Estimated by a model fitted to DFT

Formula & Functional & Remark & Work of separation [J/m2] \\
\hline
Fm-3m PtIn2(111) on R-3m GaGeTe(0001) & ML-predicted r2SCAN+rVV10 & this method failed a lab check: work of separation & 0.39 \\
NaH(100) [Fm-3m] with a Fe(100) [Im-3m] overlayer & ML-predicted r2SCAN+rVV10 & this method failed a lab check: work of separation & 1.22 \\
Rb$_{2}$S(110) [Fm-3m] with a Ga$_{2}$AsP(100) [P-4m2] [zincblende (110)] overlayer & ML-predicted r2SCAN+rVV10 & - & 0.75 \\
Pt(110) [Fm-3m] with a ScPd$_{3}$(111) [Pm-3m] overlayer & ML-predicted r2SCAN+rVV10 & - & 3.81 \\
Fm-3m NiSi2(111) on Fm-3m CaF2(111) & ML-predicted r2SCAN+rVV10 & this method failed a lab check: work of separation & 0.37 \\
MgSiAs$_{2}$(100) [I-42d] with a MgB$_{2}$(0001) [P6/mmm] overlayer & ML-predicted r2SCAN+rVV10 & this method failed a lab check: work of separation & 2.08 \\
NaCl(110) [Fm-3m] with an Al(100) [Fm-3m] overlayer & ML-predicted r2SCAN+rVV10 & this method failed a lab check: work of separation & 0.31 \\
Sm$_{2}$O$_{2}$Se(01-11) [P-3m1] with an ErMg(100) [Pm-3m] overlayer & ML-predicted r2SCAN+rVV10 & this method failed a lab check: work of separation & 2.49 \\
C2/c Nb2O5(100) on 4H SiC(11-20) & ML-predicted r2SCAN+rVV10 & - & 2.48 \\
Li$_{2}$ZrF$_{6}$(10-11) [P-31m] with a Te$_{3}$SeO$_{8}$(001) [P-1] overlayer & ML-predicted r2SCAN+rVV10 & - & 0.41 \\
V$_{6}$Si$_{5}$(011) [Ibam] with a Mo(110) [Im-3m] overlayer & ML-predicted r2SCAN+rVV10 & - & 4.36 \\
BiI$_{3}$(01-12) [R-3] with a VTc(111) [Pm-3m] overlayer & ML-predicted r2SCAN+rVV10 & this method failed a lab check: work of separation & 2.29 \\
SnS(100) [Pnma] with a K$_{2}$Pt(111) [Fm-3m] overlayer & ML-predicted r2SCAN+rVV10 & - & 0.5 \\
V(110) on Y-ended YB2(0001) (aluminium diboride structure) & ML-predicted r2SCAN+rVV10 & this method has passed no lab check, and failed one on pairs that react & 3 \\
ThGe(100) [Fm-3m] with a Nb(110) [Im-3m] overlayer & ML-predicted r2SCAN+rVV10 & - & 2.99 \\
ZnGeN$_{2}$(010) [Pna2$_{1}$] with a La$_{2}$O$_{3}$(01-11) [P-3m1] overlayer & ML-predicted r2SCAN+rVV10 & - & 1.44 \\
Mo$_{5}$Si$_{3}$(100) [I4/mcm] with a FeNi$_{3}$(100) [Pm-3m] overlayer & ML-predicted r2SCAN+rVV10 & - & 5.11 \\
Ir(111) on SnO(001) (litharge structure) & ML-predicted r2SCAN+rVV10 & this method failed a lab check: a work of adhesion's change between two substrates & 1.91 \\
NbRu(110) [P4/mmm] with a HfC(100) [Fm-3m] overlayer & ML-predicted r2SCAN+rVV10 & - & 3.83 \\
CuInSe$_{2}$(101) [I-42d] with a Cu$_{2}$SnTe$_{3}$(010) [Imm2] overlayer & ML-predicted r2SCAN+rVV10 & this method failed a lab check: work of separation & 0.34 \\
Ba$_{3}$SnO(111) [Pm-3m] with an In(101) [I4/mmm] overlayer & ML-predicted r2SCAN+rVV10 & - & 1.39 \\
LuVO$_{4}$(100) [I4$_{1}$/amd] with a NiTe$_{2}$(0001) [P-3m1] overlayer & ML-predicted r2SCAN+rVV10 & this method failed a lab check: work of separation & 0.36 \\
Rh(001) coating on KTaO$_{3}$(110) & ML-predicted r2SCAN+rVV10 & this method failed a lab check: a work of adhesion's change between two substrates & 1.32 \\
Ca$_{3}$AsN(110) [Pnma] with a Mo$_{2}$C(101) [Pbcn] overlayer & ML-predicted r2SCAN+rVV10 & this method failed a lab check: work of separation & 2.18 \\
Al(100) [Fm-3m] with a Ru$_{4}$Si$_{3}$(001) [Pnma] overlayer & ML-predicted r2SCAN+rVV10 & - & 3.32 \\
Pt$_{2}$B(0001) [P6$_{3}$/mmc] with a Ni$_{3}$S$_{2}$(10-11) [R32] overlayer & ML-predicted r2SCAN+rVV10 & - & 2.18 \\
CaF$_{2}$(111) [Fm-3m] with a LiZn(111) [Fd-3m] overlayer & ML-predicted r2SCAN+rVV10 & this method failed a lab check: work of separation & 0.62 \\
LaPd$_{3}$(111) [Pm-3m] with a Ta(110) [Im-3m] overlayer & ML-predicted r2SCAN+rVV10 & - & 3.54 \\
Bi$_{2}$MgO$_{6}$(101) [P4$_{2}$/mnm] with a Zn$_{2}$PN$_{3}$(100) [Cmc2$_{1}$] overlayer & ML-predicted r2SCAN+rVV10 & - & 2.22 \\
Ru(10-10) [P6$_{3}$/mmc] with a Nb$_{5}$N$_{6}$(0001) [P6$_{3}$/mcm] overlayer & ML-predicted r2SCAN+rVV10 & - & 2.9 \\
SrZrO$_{3}$(010) [Pnma] with a Ba$_{2}$Nb$_{5}$O$_{9}$(001) [P4/mmm] overlayer & ML-predicted r2SCAN+rVV10 & this method failed a lab check: work of separation & 2.56 \\
F-43m BAs(111)A on Pbcn AlTaO4(001) & ML-predicted r2SCAN+rVV10 & - & 1.59 \\